Surrogate-model predictions

VP(101̄0) on an AgGaTe₂(103) substrate | estimated r2SCAN+rVV10 (remark: this method failed a lab check: work of separation) | work of interfacial separation 0.91 J m-2
Pt(100) on a Pt₂Ge(101̄0) substrate | estimated r2SCAN+rVV10 | work of interfacial separation 3.76 J m-2
MgSe(100) on a triclinic HfZrO₄(001) [baddeleyite (001)] substrate | estimated r2SCAN+rVV10 | work of interfacial separation 0.82 J m-2
NbAs(001) on a PtTe₂(0001) substrate | estimated r2SCAN+rVV10 | work of interfacial separation 2.37 J m-2
P21/c HfO2(10-1) on P-3m1 MgBr2(0001) | estimated r2SCAN+rVV10 | work of interfacial separation 0.29 J m-2
Au(111)/Al-terminated AlB₂(0001) stack | estimated r2SCAN+rVV10 (remark: this method has passed no lab check, and failed one on pairs that react) | work of separation (WoS) 3.05 J m-2
HoTe(100) on a CrSb(101̄0) substrate | estimated r2SCAN+rVV10 | work of interfacial separation 0.92 J m-2
Zr₃Te(110) on a Mg(0001) substrate | estimated r2SCAN+rVV10 | work of interfacial separation 2.33 J m-2
Ta₂Ni(110) on a TaN(112̄0) [P6̄m2] substrate | estimated r2SCAN+rVV10 | work of interfacial separation 4.78 J m-2
Ni₃C(011̄2) on a PdGa(110) substrate | estimated r2SCAN+rVV10 | work of interfacial separation 3.83 J m-2
FeNi₃(111) on a TiSi₂(010) [Fddd] substrate | estimated r2SCAN+rVV10 | work of interfacial separation 3.81 J m-2
Ta₂AlC(0001) on a Ga₄GeO₈(201̄) substrate | estimated r2SCAN+rVV10 (remark: this method failed a lab check: work of separation) | work of interfacial separation 2.75 J m-2
TiSi₂(010) [Cmcm] on a Nb₅N₆(101̄0) substrate | estimated r2SCAN+rVV10 | work of interfacial separation 4.34 J m-2
K(100) on a TiAl₃(001) substrate | estimated r2SCAN+rVV10 | work of interfacial separation 0.93 J m-2
NdGa₂(101̄1) on a Nb₂AlC(0001) substrate | estimated r2SCAN+rVV10 | work of interfacial separation 3.43 J m-2
BaAg₂(011) on an YPd₃(111) substrate | estimated r2SCAN+rVV10 | work of interfacial separation 1.82 J m-2
Fe(111) on a ScVO₄(101) substrate | estimated r2SCAN+rVV10 (remark: this method failed a lab check: work of separation) | work of interfacial separation 1.44 J m-2
Ti(0001) on a Ti₅Si₃(101̄1) substrate | estimated r2SCAN+rVV10 | work of interfacial separation 4.07 J m-2
Ag(100) on a ThCl₄(001) substrate | estimated r2SCAN+rVV10 (remark: this method failed a lab check: work of separation) | work of interfacial separation 0.41 J m-2
SrHg(110) on an InGaO₃(112̄0) substrate | estimated r2SCAN+rVV10 (remark: this method failed a lab check: work of separation) | work of interfacial separation 2.24 J m-2
R3m NiS(11-20) on R-3c AlF3(11-20) | estimated r2SCAN+rVV10 (remark: this method failed a lab check: work of separation) | work of interfacial separation 0.29 J m-2
Pm-3m MgAg(110) on I41/amd Mo2N(100) | estimated r2SCAN+rVV10 | work of interfacial separation 2.22 J m-2
K₂Se₃(110) on a Bi₂O₂Se(101) substrate | estimated r2SCAN+rVV10 | work of interfacial separation 0.43 J m-2
Fm-3m Pt(100) on P-1 Fe3Al2Si3(001) | estimated r2SCAN+rVV10 (remark: this method failed a lab check: work of separation) | work of interfacial separation 5.26 J m-2
Hf₃Ge(100) on a Pd(100) substrate | estimated r2SCAN+rVV10 | work of interfacial separation 5.15 J m-2
ErMg(110) on a cubic CdSe(110) substrate | estimated r2SCAN+rVV10 (remark: this method failed a lab check: work of separation) | work of interfacial separation 1.84 J m-2
AgMg(110)/NiGe(210) stack | estimated r2SCAN+rVV10 (remark: this method has passed no lab check, and failed one on pairs that react) | work of separation (WoS) 2.09 J m-2
PdCu₃(111) on a TmTl(111) substrate | estimated r2SCAN+rVV10 | work of interfacial separation 2.66 J m-2
hexagonal La(0001) on a ScNi₂(111) substrate | estimated r2SCAN+rVV10 | work of interfacial separation 3.19 J m-2
GaSb(100) on a NaI(110) substrate | estimated r2SCAN+rVV10 | work of interfacial separation 0.35 J m-2
Al(111) on a Nb₅Si₃(110) substrate | estimated r2SCAN+rVV10 | work of interfacial separation 3.38 J m-2
Rh(111)/Ni₂Si(101) stack | estimated r2SCAN+rVV10 (remark: this method has passed no lab check, and failed one on pairs that react) | work of separation (WoS) 4.69 J m-2